Properties predicted by machine learning for materials that may not exist (not calculations)

compound & method & remark & work of separation [J/m2] \\
\hline
cubic PbTiO3 (100) on Nb3Te (110) & ML-r2SCAN+rVV10 & this method failed a lab check & 3.47 \\
Im-3m Li(110) on C2/m Ni3Sn4(001) & ML-r2SCAN+rVV10 & this method failed a lab check & 1.87 \\
Gd2BiO2 (101) on SrZn2P2 (0001) & ML-r2SCAN+rVV10 & this method failed a lab check & 1.02 \\
P63/mmc AuSn(10-11) on R-3m RbErS2(10-14) & ML-r2SCAN+rVV10 & this method failed a lab check & 0.77 \\
NbIr3 (110) on WO3 (001) & ML-r2SCAN+rVV10 & this method failed a lab check & 1.76 \\
P-3m1 Mg3Sb2(0001) on P6/mmm HfB2(11-20) & ML-r2SCAN+rVV10 & this method failed a lab check & 2.29 \\
Fm-3m PbTe(110) on P63/mmc Mg3BN3(10-10) & ML-r2SCAN+rVV10 & this method failed a lab check & 0.73 \\
RbTmO2 (10-14) on Cu (111) & ML-r2SCAN+rVV10 & this method failed a lab check & 1.04 \\
Th (111) on CaHI (001) & ML-r2SCAN+rVV10 & this method failed a lab check & 0.35 \\
R-3m NaTmS2(0001) on Pnma YAlO3(110), fit 3 & ML-r2SCAN+rVV10 & this method failed a lab check & 0.76 \\
Pb (100) on Mg (0001) & ML-r2SCAN+rVV10 & this method failed a lab check & 1.00 \\
Y2Ti2O7 (100) on MgO (100) & ML-r2SCAN+rVV10 & this method failed a lab check & 0.92 \\